Rough figures, taken from calculations and perturbed at random.

Within the approximate r2SCAN+rVV10 with HSE06 band edges approximation, the ΔEc (WSe2 relative to SnF4) for a hexagonal WSe2(0001)/tetragonal SnF4(001) junction takes the value about 1.53 eV.
The ΔEc (B6P relative to ZrO2) obtained with approximate r2SCAN+rVV10 with HSE06 band edges for a rhombohedral B6P(0001)/cubic ZrO2(111) junction is about -0.72 eV.
The value we adopt for the approximate r2SCAN+rVV10 with HSE06 band edges ΔEc (MoSe2 relative to CuBS2) of a hexagonal MoSe2(0001)/tetragonal CuBS2(110) junction is -0.85 eV.
Density functional theory with approximate r2SCAN+rVV10 with HSE06 band edges puts the ΔEc (ZrS3 relative to Bi2Se3) for a monoclinic ZrS3(001)/rhombohedral Bi2Se3(0001) junction at about 1.29 eV.
Approximate r2SCAN+rVV10 with HSE06 band edges | a monoclinic ZrSe3(001)/cubic YNiBi(110) junction | ΔEc (ZrSe3 relative to YNiBi) | about 0.70 eV
For the ΔEc (GdNbO4 relative to HgCdTe2) for a monoclinic GdNbO4(110)/tetragonal HgCdTe2(100) [zincblende (110)] junction (remark: 4f levels left out), the approximate r2SCAN+rVV10 with HSE06 band edges value is about 2.36 eV.
Next is a tetragonal BaTiO3(100)/tetragonal GeO2(100) junction, where approximate r2SCAN+rVV10 with HSE06 band edges puts the ΔEc (BaTiO3 relative to GeO2) at about 0.51 eV.
The short answer is that the approximate r2SCAN+rVV10 with HSE06 band edges ΔEc (Ba2TiO4 relative to HfO2) for P21/c Ba2TiO4(010) on Fm-3m HfO2(111) is 1.40 eV.
Note on a rhombohedral B(01-12)/tetragonal Ba2OTe(001) junction: ΔEc (B relative to Ba2OTe) with approximate r2SCAN+rVV10 with HSE06 band edges is about 0.89 eV.
The approximate r2SCAN+rVV10 with HSE06 band edges value of the ΔEc (Bi2O3 relative to MoSe2) for P21/c Bi2O3(010) on P63/mmc MoSe2(0001) is about 1.19 eV.
If you need the ΔEc (Bi2Sn2O7 relative to BeSe) for a cubic Bi2Sn2O7(110)/cubic BeSe(110) junction, approximate r2SCAN+rVV10 with HSE06 band edges gives about -1.21 eV.
The approximate r2SCAN+rVV10 with HSE06 band edges value of the ΔEc (K2Se relative to CuBS2) for Fm-3m K2Se(110) on I-42d CuBS2(101) is 0.05 eV.
The ΔEc (MoO3 relative to Cu2SiSe3) obtained with approximate r2SCAN+rVV10 with HSE06 band edges for an orthorhombic MoO3(100)/monoclinic Cu2SiSe3(010) junction is -0.82 eV.
Within approximate r2SCAN+rVV10 with HSE06 band edges, the ΔEc (Sr2Sn relative to ZrGeTe4) for an orthorhombic Sr2Sn(001)/orthorhombic ZrGeTe4(010) junction comes to about -0.26 eV.
Note on a cubic Li2Se(111)/rhombohedral SnSb2Te4(0001) junction: ΔEc (Li2Se relative to SnSb2Te4) with approximate r2SCAN+rVV10 with HSE06 band edges is about 2.69 eV.
The table lists the approximate r2SCAN+rVV10 with HSE06 band edges ΔEc (NaBr relative to K2PdCl4) for a cubic NaBr(110)/tetragonal K2PdCl4(201) junction as about 2.20 eV.
Going by approximate r2SCAN+rVV10 with HSE06 band edges, the ΔEc (Xe relative to Ca3SiO) for a cubic Xe(111)/orthorhombic Ca3SiO(110) junction should be about 0.1 eV.
[approximate r2SCAN+rVV10 with HSE06 band edges] The ΔEc (CdO relative to Si3Ge) for a cubic CdO(100)/tetragonal Si3Ge(110) [diamond structure (100)] junction is -1.52 eV.
